MgLa₂Te₄ (Fd3̄m), 300 K; ML-r²SCAN+rVV10; lattice thermal conductivity in 100 nm grains: 1.3 W/(m K)
VRbBr₃ (P6₃/mmc), 300 K; ML-r²SCAN+U+rVV10; lattice thermal conductivity in 100 nm grains: 0.8 W/(m K)
Ag₂InAsS₄ (Ama2), 300 K; ML-r²SCAN+rVV10; lattice thermal conductivity in 100 nm grains: 0.5 W/(m K)
BaScBS4 (P21/m), at 300 K; ML-DFT-r2SCAN; lattice thermal conductivity in 100 nm grains: 1.3 W/(m K)
HfTa(VO4)3 (R3c), at 300 K; ML-DFT-r2SCAN; lattice thermal conductivity in 100 nm grains: 1.2 W/(m K)
Y3AuO6 (R-3), at 300 K; ML-r²SCAN+U; lattice thermal conductivity in 100 nm grains: 5 W/(m K)
ordered Ba₀.₂₅Ca₀.₇₅Te (P6₃/mmc), 300 K; ML-r²SCAN+rVV10; lattice thermal conductivity in 100 nm grains: 2.4 W/(m K)
NbCoF₆ (Cmmm), 300 K; ML-r²SCAN+U; lattice thermal conductivity in 100 nm grains: 2.8 W/(m K)
ScSmSeS₂ (Pna2₁), 300 K; ML-r²SCAN+rVV10; lattice thermal conductivity in 100 nm grains: 1.6 W/(m K)
fluorite calcium fluoride, 300 K; ML-DFT-r2SCAN; lattice thermal conductivity in 100 nm grains: 8 W/(m K)
AuSn₂ZrLa₃S₁₁ (P6₃), 300 K; ML-r²SCAN+rVV10; lattice thermal conductivity in 100 nm grains: 0.7 W/(m K)
CsCaCl3F18 (P3), at 300 K; ML-DFT-r2SCAN; lattice thermal conductivity in 100 nm grains: 0.6 W/(m K)
MgSr₄F₁₀ (I4/m), 300 K; ML-DFT-r2SCAN; lattice thermal conductivity in 100 nm grains: 2.2 W/(m K)
Li₂CN₂ (lithium carbodiimide) (I4/mmm), 300 K; ML-DFT-r2SCAN; lattice thermal conductivity in 100 nm grains: 12 W/(m K)
SnAg₂BaTe₂P₄Se₅ (P4₁), 300 K; ML-r²SCAN+rVV10; lattice thermal conductivity in 100 nm grains: 0.36 W/(m K)
Sr2Ca2LaCd2P9 (Cmc21), at 300 K; ML-r²SCAN+rVV10; lattice thermal conductivity in 100 nm grains: 1.4 W/(m K)
TlFe₂CoO₄ (P2₁), 300 K; ML-r²SCAN+U; lattice thermal conductivity in 100 nm grains: 1.2 W/(m K)
NaHoW2O8 (R-3), at 300 K; ML-DFT-r2SCAN; lattice thermal conductivity in 100 nm grains: 1.4 W/(m K)
Mg2TaN3 (Cmc21), at 300 K; ML-DFT-r2SCAN; lattice thermal conductivity in 100 nm grains: 13 W/(m K)
CuNiP4O12 (C2/c), at 300 K; ML-DFT-r2SCAN; lattice thermal conductivity in 100 nm grains: 1.6 W/(m K)
V2Cr2GeBiO11 (C2/c), at 300 K; ML-r²SCAN+U; lattice thermal conductivity in 100 nm grains: 3.0 W/(m K)
CsScMo2O8 (P-3m1), at 300 K; ML-DFT-r2SCAN; lattice thermal conductivity in 100 nm grains: 1.2 W/(m K)
AlCa₂F₈ (C2/m), 300 K; ML-DFT-r2SCAN; lattice thermal conductivity in 100 nm grains: 3.2 W/(m K)
InCd₂LiSe₄ (I4̄2m), 300 K; ML-r²SCAN+rVV10; lattice thermal conductivity in 100 nm grains: 2.3 W/(m K)
MgN₄ (P2₁/c), 300 K; ML-DFT-r2SCAN; lattice thermal conductivity in 100 nm grains: 4 W/(m K)
Cr₂MgTeO₆ (C2/c), 300 K; ML-DFT-r2SCAN; lattice thermal conductivity in 100 nm grains: 4.1 W/(m K)
Pt₂Sr₅O₉ (Pba2), 300 K; ML-DFT-r2SCAN; lattice thermal conductivity in 100 nm grains: 1.7 W/(m K)
MnPr₂BaS₅ (I4/mcm), 300 K; ML-DFT-r2SCAN; lattice thermal conductivity in 100 nm grains: 1.0 W/(m K)
SnS₃ (P4̄2₁m), 300 K; ML-r²SCAN+rVV10; lattice thermal conductivity in 100 nm grains: 2.0 W/(m K)
Cr₂MnZnO₆ (R3), 300 K; ML-r²SCAN+U; lattice thermal conductivity in 100 nm grains: 7 W/(m K)
MgMnB₂O₆ (R3̄), 300 K; ML-r²SCAN+U; lattice thermal conductivity in 100 nm grains: 14 W/(m K)
Mg(OH)F (magnesium hydroxyfluoride) (Pnma), 300 K; ML-DFT-r2SCAN; lattice thermal conductivity in 100 nm grains: 8 W/(m K)